Calculated results with some random noise added

The Ga_As-O_As pair in ZB GaAs was studied in approximate HSE06, where its energy released by the reaction Ga_As(-1) + O_As(+1) → Ga_As–O_As(0) equals 0.58 eV.
F on the C site paired with Ge at a Si site in 4H-SiC was studied in approximate HSE06, where its complex binding energy, F_C(-1) + Ge_Si(0) → F_C–Ge_Si(-1) equals 0.52 eV.
A nearest-neighbor pair of W at a Mo site and a C atom occupying a S site in bulk 2H-MoS2 was studied in approximate HSE06, where its pair binding energy (C_S(-1) + W_Mo(0) → C_S–W_Mo(-1)) equals -0.17 eV.
The Y_Zr-V_O pair in monoclinic ZrO2 was studied in approximate HSE06, where its binding energy for Y_Zr(-1) + v_O(+1) → Y_Zr–v_O(0) equals 0.7 eV.
The first-neighbour pair formed by C occupying one N site and C occupying one B site in hexagonal BN was studied in approximate HSE06, where its binding energy of the 0 complex equals 2.98 eV.
Within approximate HSE06, Be on Ga's site next to Zn on Ga's site in CuAu-type InGaAs2 (an ordered alloy) is found to have an energy gain upon Be_Ga(-1) + Zn_Ga(-1) → Be_Ga–Zn_Ga(-2) of -0.06 eV.
Within approximate HSE06, In on Ga's site next to Mn on Ga's site in alpha-GaN is found to have a binding energy for In_Ga(0) + Mn_Ga(0) → In_Ga–Mn_Ga(0) of 0.34 eV.
A vacant oxygen site beside substitutional tungsten on the hafnium sublattice in Hf0.5Zr0.5O2 in hafnia's polar orthorhombic form, with Hf and Zr in alternate (001) planes was studied in approximate HSE06, where its binding energy (positive if they attract) (W_Hf(0) + v_O(0) → W_Hf–v_O(0)) equals 0.78 eV.